Rough figures, taken from calculations and perturbed at random

{"compound": "monoclinic HfO2", "space_group": "No. 14", "system": "(Si_Hf–N_i) defect complex", "method": "approximate HSE06", "(+5/+3) defect level above the top of the valence band [eV]": 0.74}